{"formula": "Tl3La2CeS6", "sg": "#12", "xc": "ML-DFT-HSE06", "estimated band gap [eV]": 2.82}
{"formula": "ScTi6Al3Zn4Cd2Ag2", "sg": "#47", "xc": "ML-DFT-HSE06", "estimated band gap [eV]": 0.00}
{"formula": "Sr3SnO", "sg": "#74", "xc": "ML-DFT-HSE06", "estimated band gap [eV]": 0.35}
{"formula": "ordered Ta0.5Nb0.5Si2", "sg": "#164", "xc": "ML-DFT-HSE06", "estimated band gap [eV]": 0.00}